Estimated by a model fitted to DFT

R-3m RbLaO2(0001) on Fm-3m ZrO2(111) by ML-predicted r2SCAN+rVV10 → separation work 0.36 J/m²
film of V₈N(100) on LaZn(110) by ML-predicted r2SCAN+rVV10 → separation work 3.11 J/m²
film of NbGa₃(101) on Ta₅N₆(101̄0) by ML-predicted r2SCAN+rVV10 → separation work 3.36 J/m²
film of NiSb(101̄1) on LaGa₂(0001) by ML-predicted r2SCAN+rVV10 → separation work 2.68 J/m²
Ga(010) on CuAl2-structured Ta₂B(101) by ML-predicted r2SCAN+rVV10 (remark: this method has passed no lab check, and failed one on pairs that react) → ideal work of separation (W_sep) 3.77 J/m²
film of ZnCr₂O₄(110) on GaSb(110) by ML-predicted r2SCAN+rVV10 → separation work 1.28 J/m²
film of AlB₂(101̄1) on hexagonal MoS₂(0001) by ML-predicted r2SCAN+rVV10 (remark: this method failed a lab check: work of separation) → separation work 0.46 J/m²
film of Ni₂In₃(101̄0) on RbSmS₂(101̄4) by ML-predicted r2SCAN+rVV10 (remark: this method failed a lab check: work of separation) → separation work 1.01 J/m²
film of Gd₂BiO₂(101) on Tm(101̄0) by ML-predicted r2SCAN+rVV10 → separation work 2.5 J/m²
film of CuAl(101̄) on Cu₃Al(001) by ML-predicted r2SCAN+rVV10 → separation work 3.27 J/m²
film of Ni₂Ge(001) on Cs₂O(0001) by ML-predicted r2SCAN+rVV10 (remark: this method failed a lab check: work of separation) → separation work 0.6 J/m²
film of Li(110) on LuPO₄(100) by ML-predicted r2SCAN+rVV10 (remark: this method failed a lab check: work of separation) → separation work 1.01 J/m²
film of LaCuO₃(011̄2) on Sr₄As₂O(001) by ML-predicted r2SCAN+rVV10 (remark: this method failed a lab check: work of separation) → separation work 2.25 J/m²
film of GdScO₃(100) on PtO₂(010) by ML-predicted r2SCAN+rVV10 → separation work 2.69 J/m²
I222 Ag2BaSnS4(001) on R-3c MgCO3(10-14) by ML-predicted r2SCAN+rVV10 → separation work 0.3 J/m²
film of YNi₂(110) on Ta(110) by ML-predicted r2SCAN+rVV10 → separation work 4.17 J/m²